Machine-learning estimates for known or invented materials

## C$_{19}$H$_{11}$N$_3$ in P$\bar{1}$, #2, hydrogen interstitial, in the growth that favours it most
ML-r2SCAN with HSE06 band edges results
remark: further charges may be stable
ΔH$_f$ (E$_F$ = E$_{VBM}$ + E$_g$/2): 1.0 eV

## MgTa2Co3Sb3 in Cc, Co on Ta's site, in the growth that favours it most
ML-r2SCAN with HSE06 band edges results
remark: further charges may be stable
ΔH$_f$ (E$_F$ = E$_{VBM}$ + E$_g$/2): 2.0 eV

## ordered NaIn$_{0.5}$Al$_{0.5}$Te$_2$ in I$\bar{4}$m2, #119, sodium on the indium site, in the growth that favours it most
ML-r2SCAN+rVV10 with HSE06 band edges results
remark: further charges may be stable
ΔH$_f$ (E$_F$ = E$_{VBM}$ + E$_g$/2): 1.2 eV

## LaP$_3$N$_6$ in Pa$\bar{3}$, #205, phosphorus vacancy, in the growth that favours it most
ML-r2SCAN with HSE06 band edges results
remark: further charges may be stable
ΔH$_f$ (E$_F$ = E$_{VBM}$ + E$_g$/2): 6.3 eV

## ordered GaSb$_{0.125}$As$_{0.875}$ in F$\bar{4}$3m, #216, interstitial silver
an ML model of the study of a defect (r2SCAN, against HSE06's band edges) results
remark: further charges may be stable
defect formation energy E$_f$ (E$_F$ at midgap, most favorable chemical potentials): 1.9 eV

## GaSb in P6$_3$mc, #186, carbon dopant on an antimony site, in the growth that favours it most
ML-r2SCAN+rVV10 with HSE06 band edges results
remark: further charges may be stable
ΔH$_f$ (E$_F$ = E$_{VBM}$ + E$_g$/2): 1.9 eV

## Bi$_3$ScO$_6$ in R$\bar{3}$, #148, palladium dopant on a bismuth site
an ML model of the study of a defect (r2SCAN, against HSE06's band edges) results
remark: further charges may be stable
defect formation energy E$_f$ (E$_F$ at midgap, most favorable chemical potentials): 0.9 eV

## Na$_2$Mo$_3$Te$_3$O$_{16}$ in Amm2, #38, rhenium dopant on a molybdenum site, in the growth that favours it most
ML-r2SCAN+rVV10 with HSE06 band edges results
remark: further charges may be stable
ΔH$_f$ (E$_F$ = E$_{VBM}$ + E$_g$/2): 0.6 eV

## GaTaO$_4$ in Fddd, #70, interstitial phosphorus, in the growth that favours it most
ML-r2SCAN with HSE06 band edges results
remark: further charges may be stable
ΔH$_f$ (E$_F$ = E$_{VBM}$ + E$_g$/2): 0.6 eV

## CsKCd2P2 in P-3m1, K vacancy, in the growth that favours it most
ML-r2SCAN with HSE06 band edges results
remark: further charges may be stable
ΔH$_f$ (E$_F$ = E$_{VBM}$ + E$_g$/2): 0.6 eV

## HgRh$_2$Se$_4$ in Fd$\bar{3}$m, #227, lithium dopant on a mercury site, in the growth that favours it most
ML-r2SCAN with HSE06 band edges results
remark: further charges may be stable
ΔH$_f$ (E$_F$ = E$_{VBM}$ + E$_g$/2): 0.2 eV

## CdSiAs2 in I-42d, Fe on Si's site, in the growth that favours it most
ML-r2SCAN with HSE06 band edges results
remark: further charges may be stable
ΔH$_f$ (E$_F$ = E$_{VBM}$ + E$_g$/2): 1.2 eV

## ordered In$_{1.5}$Al$_{0.5}$O$_3$ in R$\bar{3}$, #148, interstitial cobalt
an ML model of the study of a defect (r2SCAN, against HSE06's band edges) results
remark: further charges may be stable
defect formation energy E$_f$ (E$_F$ at midgap, most favorable chemical potentials): 0.8 eV

## LiKO in Pnma, #62, strontium dopant on a potassium site, in the growth that favours it most
ML-r2SCAN+rVV10 with HSE06 band edges results
remark: further charges may be stable
ΔH$_f$ (E$_F$ = E$_{VBM}$ + E$_g$/2): -0.1 eV

## CsDySe$_2$ in I4/mmm, #139, barium dopant on a cesium site, in the growth that favours it most
ML-r2SCAN+rVV10 with HSE06 band edges results
remark: further charges may be stable
ΔH$_f$ (E$_F$ = E$_{VBM}$ + E$_g$/2): -0.4 eV

## CaCN$_2$ in R$\bar{3}$m, #166, interstitial potassium, in the growth that favours it most
ML-r2SCAN with HSE06 band edges results
remark: further charges may be stable
ΔH$_f$ (E$_F$ = E$_{VBM}$ + E$_g$/2): 1.5 eV

## TiMo(PO4)3 in Cc, interstitial H
an ML model of the study of a defect (r2SCAN, against HSE06's band edges) results
remark: further charges may be stable
defect formation energy E$_f$ (E$_F$ at midgap, most favorable chemical potentials): -0.3 eV

## ZnSe in P63mc, Sb on Zn's site, in the growth that favours it most
ML-r2SCAN with HSE06 band edges results
remark: further charges may be stable
ΔH$_f$ (E$_F$ = E$_{VBM}$ + E$_g$/2): 1.4 eV

## Sc3AsO6 in P-3m1, N on O's site, in the growth that favours it most
ML-r2SCAN with HSE06 band edges results
remark: further charges may be stable
ΔH$_f$ (E$_F$ = E$_{VBM}$ + E$_g$/2): 2.3 eV

## Sr$_2$NV$_3$O$_{11}$ in P$\bar{1}$, #2, chromium dopant on a vanadium site, in the growth that favours it most
ML-r2SCAN with HSE06 band edges results
remark: further charges may be stable
ΔH$_f$ (E$_F$ = E$_{VBM}$ + E$_g$/2): 0.8 eV

## Li2GeTe2S in Cmce, Sb on Ge's site, in the growth that favours it most
ML-r2SCAN+rVV10 with HSE06 band edges results
remark: further charges may be stable
ΔH$_f$ (E$_F$ = E$_{VBM}$ + E$_g$/2): 0.9 eV

## Ca2Si7O16 in P-4b2, interstitial O
an ML model of the study of a defect (r2SCAN, against HSE06's band edges) results
remark: further charges may be stable
defect formation energy E$_f$ (E$_F$ at midgap, most favorable chemical potentials): 2.1 eV

## Hf$_2$Pt$_2$GaSb in I$\bar{4}$2d, #122, selenium dopant on an antimony site, in the growth that favours it most
ML-r2SCAN with HSE06 band edges results
remark: further charges may be stable
ΔH$_f$ (E$_F$ = E$_{VBM}$ + E$_g$/2): 1.7 eV

## ordered CdGeAs$_{0.5}$P$_{1.5}$ in C2, #5, interstitial sodium
an ML model of the study of a defect (r2SCAN, against HSE06's band edges) results
remark: further charges may be stable
defect formation energy E$_f$ (E$_F$ at midgap, most favorable chemical potentials): 1.3 eV